orthorhombic InGaS3 (space group No. 36), Si-for-Ga substitution by ML-HSE06 (remark: further charges may be stable) -> charge-state transition level (+1/0) referenced to the VBM 2.72 eV
triclinic BaCa2GeI2 (space group No. 1) by ML-r2SCAN+rVV10 -> incompressibility 24.7 GPa
monoclinic K2In2GeSe6 (space group No. 9) by ML-r2SCAN+rVV10 -> hole effective mass 1.67 m₀
tetragonal Ca4As2O(001) with a NaCl-type NaI(100) overlayer by ML-r2SCAN+rVV10 (remark: this method failed a lab check) -> W_sep 0.54 J m-2
monoclinic Rb3KNp2Te6 (space group No. 12) by ML-r2SCAN+rVV10 -> shear modulus G 12.6 GPa
melt-quenched amorphous aluminum tantalum oxide (Al0.64Ta0.36O1.86) by ML-r2SCAN+rVV10 (remark: a learned potential made the glass) -> formation energy per atom (E_form) -3.13 eV/atom
hexagonal PdTe(10-10) with a cubic LuRh2(111) overlayer by ML-r2SCAN+rVV10 (remark: this method failed a lab check) -> W_sep 2.81 J m-2
Sc2TaVO2N4 (space group Pmn21), (010) surface by ML-r2SCAN -> ionization potential (IP) 5.91 eV